Rough figures, taken from calculations and perturbed at random.

The approximate HSE06 hybrid DFT functional places the shift of the band offsets (In0.5Al0.5As less In0.5Ga0.5As) for Bi in place of As at the interface of In0.5Al0.5As on In0.5Ga0.5As(001) (1.44×10¹⁴ per cm²) at about -0.01 eV.
At the approximate r²SCAN with hybrid band edges level, the electron barrier for amorphous Ba0.7Sc0.3O1.15 on GaAs (remark: a learned potential made the glass; this method failed its lab check) is 1.2 eV.
The approximate r2SCAN meta-GGA functional places the migration barrier (in all three dimensions) for migration of the Sb interstitial in cubic yttrium sesquioxide (Y2O3) (Ia-3, bixbyite, net charge +5) (remark: r2SCAN's barrier changed by -0.42 eV from the smaller supercell to the larger, so it may not be converged in the cell's size; In r2SCAN a form with the displaced host atom further from the guest, or the host further rearranged, lies up to 0.3 eV below the lowest compact form) at 1.7 eV.
If you need the free energy of segregation to grain boundaries for the W impurity in HCP Co at T = 400 K, approximate r2SCAN meta-GGA gives about 0.01 eV.
Estimated free energy of segregation to grain boundaries for the F impurity in Au at T = 600 K (approximate r2SCAN meta-GGA): about -0.3 eV.
The approximate r²SCAN+rVV10 with HSE06 band edges result for the electron barrier from the lower sheet into the upper of the 2D heterostructure MoSSe/PdS2 is about -0.37 eV.
Entry for tetragonal YVO4(110) contacted by cubic HfN(100) (remark: this method failed a lab check: a barrier's change between two metals on one substrate): approximate r²SCAN+rVV10 with HSE06 band edges hole barrier = about 4.15 eV.
If you need the segregation energy (from the interior of Si) for substitutional Pb on Ge or Si sites at the Ge/Si(001) interface (sheet concentration of 1.69×10¹⁴ atoms/cm²), approximate r2SCAN meta-GGA gives about -0.05 eV.
The approximate r2SCAN meta-GGA number for the lowest energy found relative to the nearest pair (charge +4, 3.83 Å apart) of a substitutional F impurity at the O site adjacent to a substitutional Mo impurity at the In site in cubic diindium trioxide is about -0.11 eV.
For As for Si in the film (site 23, with 7 Ti and 2 Si as neighbours) at a contact of amorphous Ti0.50Si0.50 on Si, wide sample 7, the shift of the electron barrier expected from approximate r²SCAN (VASP, relaxed, k points: 3) is 0.03 eV.
What does approximate r2SCAN meta-GGA give for the migration barrier (in all three dimensions) of the La–vacancy pair moving on the B sublattice in cubic boron monoarsenide (BAs) (F-43m, zinc-blende, triply negative)? about 3.0 eV.
